rhombohedral O12 S3 Y2 in R-3c / ML-r²SCAN+U, with HSE06's ε∞ / static dielectric constant: 5.73
orthorhombic Ba2 O4 Si1 in Pnma / ML-DFT (r2SCAN) / static dielectric constant: 16.8
triclinic O20 P4 Pb1 Pr6 in P-1 / ML-hybrid DFT (HSE06) / static dielectric constant: 17.8
monoclinic Lu1 O9 P3 in Cc / ML-DFT (r2SCAN) / static dielectric constant: 5.58
orthorhombic O4 Se1 Zr1 in P212121 / ML-r²SCAN+D4 / static dielectric constant: 12.0
Na2Pb3Cl8 in C2/m / ML-r²SCAN+U and HSE06 / static dielectric constant: 11.9
cubic indium aluminum phosphide InAl3P4 in P-43m / ML-DFT (r2SCAN) / static dielectric constant: 10.3
AgZnF4 in P21/c / ML-PBEsol+U / static dielectric constant: 8.2
monoclinic indium silver bismuth sulfide InAg6BiS6 in P21/c / ML-DFT (r2SCAN) / static dielectric constant: 27.3
monoclinic Al2 Ce2 Co1 Rh1 Se9 in C2 / ML-hybrid DFT (HSE06) / static dielectric constant: 17.9
Zn3FeCoSe3S3O18 in P63/mmc / ML-r²SCAN+U and HSE06 / static dielectric constant: 8.3
tetragonal Br1 F1 Sr1 in P4/nmm / ML-r²SCAN and r²SCAN+rVV10 / static dielectric constant: 7.8